Crystal, Space group, Method, Remark, Predicted band-gap energy [eV]
Gd16Bi15AlO48, "R3, #146", ML-HSE06, -, 3.9
Ba2AuNdO4, P4/mmm, ML-G0W0 with spin-orbit coupling, 4f levels left out, 3.9
RbNaSiF6, "P312, #149", ML-HSE06, -, 9.3
Sr2GaO3Br, P4/nmm, ML-HSE06, -, 3.9
LiNpWO4(SO4), "C2, #5", ML-HSE06, -, 3.0
Sc8SbAsP6, I4/m, ML-HSE06 with spin-orbit coupling, -, 0.0
Sr8Hf3Sb4O24, "Cmmm, #65", ML-HSE06, -, 5.1
InGe7Te8Se8Cl32, "P1, #1", ML-HSE06+D3, -, 1.1
Mg2InPN4, "Cmce, #64", ML-HSE06, -, 3.0
CdZn3P8, "C2, #5", ML-HSE06, -, 1.9
Na2TiGeS4, "I-4, #82", ML-HSE06, -, 1.9
Lu3ScO6, "R-3, #148", ML-HSE06, -, 6.0
BaMg2N2, "P-3m1, #164", ML-HSE06, -, 2.0
BeGeCl4, "Cmcm, #63", ML-HSE06, -, 4.6
Ta2PtS7, C2/m, ML-HSE06, -, 0.1
Mg10Ni3O16, C2/m, ML-HSE06, -, 3.0
K6Ba2SrTe6, "R-3, #148", ML-HSE06, -, 3.0
La2Ti2GeO9, "P2_1/c, #14", ML-HSE06, -, 4.5
Mg5S4Se, "R3m, #160", ML-DD-r2SCANH with spin-orbit coupling, -, 4.7
IrSnSi, Pbca, ML-HSE06, -, 0.0
GeV2O7, "R-3m, #166", ML-HSE06, -, 3.9
Mg4B7F, "P-3m1, #164", ML-HSE06, -, 0.0
Rb4Cd3(CO3)4(OH)2, P21/c, ML-HSE06, -, 4.8
Nb6AlGaO18, "P2_1/m, #11", ML-HSE06, -, 4.0